Ni3Si/AlGaN2(0001) by ML-r2SCAN with HSE06 band edges (remark: this method failed a lab check) => ΦBn 2.19 eV
Sr5Ge3/InAlP2(001) by ML-r2SCAN with HSE06 band edges (remark: this method failed a lab check) => ΦBn 1.04 eV
VCoSi/CdSe(000-1) by ML-r2SCAN with HSE06 band edges (remark: this method failed a lab check) => ΦBn 0.21 eV
Hf2Cu/GaN(0001) by ML-r2SCAN with HSE06 band edges (remark: this method failed a lab check) => ΦBn 1.06 eV
RhO2 on N-terminated diamond(001) by ML-r2SCAN with HSE06 band edges (remark: this method failed a lab check) => ΦBn 3.45 eV
YSn3 on CdS(0001) by ML-r2SCAN with HSE06 band edges (remark: this method failed a lab check) => ΦBn -0.13 eV
Nb3Te/H-terminated diamond(111) by ML-r2SCAN with HSE06 band edges (remark: this method failed a lab check) => ΦBn 4.80 eV
Mo on O-terminated diamond(111) by ML-r2SCAN with HSE06 band edges (remark: this method failed a lab check) => ΦBn 3.30 eV
Be5Au on c-BN(110) by ML-r2SCAN with HSE06 band edges (remark: this method failed a lab check) => ΦBn 2.74 eV
Nb3In/GaN(10-10) by ML-r2SCAN with HSE06 band edges (remark: this method failed a lab check) => ΦBn 0.89 eV
Ca5Au3 on Si(001), with segregated Ir by ML-r2SCAN with HSE06 band edges (remark: this method failed a lab check) => ΦBn 0.40 eV
Ti5Sn3/6H-SiC(0001) by ML-r2SCAN with HSE06 band edges (remark: this method failed a lab check) => ΦBn 0.68 eV
MoIr3/InP(110) by ML-r2SCAN with HSE06 band edges (remark: this method failed a lab check) => ΦBn 0.22 eV
TiGa3/H-terminated diamond(100) by ML-r2SCAN with HSE06 band edges (remark: this method failed a lab check) => ΦBn 4.91 eV
TaMoN/4H-SiC(0001) by ML-r2SCAN with HSE06 band edges (remark: this method failed a lab check) => ΦBn 1.16 eV
HfSi/AlN(0001) by ML-r2SCAN with HSE06 band edges (remark: this method failed a lab check) => ΦBn 2.54 eV
MnSi on diamond(001) by ML-r2SCAN with HSE06 band edges (remark: this method failed a lab check) => ΦBn 4.33 eV
Y5Ge3 on AlN(000-1) by ML-r2SCAN with HSE06 band edges (remark: this method failed a lab check) => ΦBn 2.57 eV
La3Se4/Ge(111) by ML-r2SCAN with HSE06 band edges (remark: this method failed a lab check) => ΦBn 0.31 eV
Ni2In on AlGaN2(0001) by ML-r2SCAN with HSE06 band edges (remark: this method failed a lab check) => ΦBn 1.49 eV
Ni4B3/Cd2SeTe(001) by ML-r2SCAN with HSE06 band edges (remark: this method failed a lab check) => ΦBn 0.08 eV
PtBi2 on BP(001) by ML-r2SCAN with HSE06 band edges (remark: this method failed a lab check) => ΦBn 1.21 eV
Y2C on AlSb(001) by ML-r2SCAN with HSE06 band edges (remark: this method failed a lab check) => ΦBn 0.56 eV
ZrB12/Ge(100) by ML-r2SCAN with HSE06 band edges (remark: this method failed a lab check) => ΦBn 0.50 eV